Values estimated by a neural network for possibly hypothetical materials (not calculations)

ML-DFT (r2SCAN) gives Pb3GeO4 [#139] a high-frequency dielectric constant ε∞ of 7.17. ML-hybrid DFT (HSE06) gives LaCrTeO6 [#9] a high-frequency dielectric constant ε∞ of 3.79. ML-DFT (r2SCAN) predicts that Ru3IrHgSb9Te3 [#146] has an ε_elec from r2SCAN of 22.5. ML-DFT (r2SCAN) gives HgBe4TeSe3 [#114] a high-frequency dielectric constant ε∞ of 7.21. ML-DFT (r2SCAN) gives SrYGa3O7 [#35] an ε_elec from r2SCAN of 3.35. ML-DFT (r2SCAN) gives Cs4WS5 [#198] a high-frequency dielectric constant ε∞ of 3.61. ML-DFT (r2SCAN) gives Sr4Li9V3Se9S7 [#14] an ε_elec from r2SCAN of 5.37. ML-hybrid DFT (HSE06) predicts that C12H15Cl2O4P [#4] has a high-frequency dielectric constant ε∞ of 2.56. ML-hybrid DFT (HSE06) predicts that Al2PN [#164] has a high-frequency dielectric constant ε∞ of 5.97. ML-hybrid DFT (HSE06) gives FeNi2(BO3)2 [C2/m] a high-frequency dielectric constant ε∞ of 3.62. ML-HSE06, on the structure from r2SCAN+rVV10 gives C10H10N6O [#15] a high-frequency dielectric constant ε∞ of 2.91. ML-r2SCAN+U+rVV10 and HSE06 gives RbKPuCl6 [#9] a high-frequency dielectric constant ε∞ of 2.65. ML-HSE06, on the structure from r2SCAN+U gives LiCaAsO4 [Cmcm] a high-frequency dielectric constant ε∞ of 2.85. ML-DFT (r2SCAN) gives Mg2TiS4 [#121] an ε_elec from r2SCAN of 4.45. ML-DFT (r2SCAN) gives In2(CO3)3 [#155] a high-frequency dielectric constant ε∞ of 2.82. ML-hybrid DFT (HSE06) gives GdYO2S [#156] a high-frequency dielectric constant ε∞ of 4.60.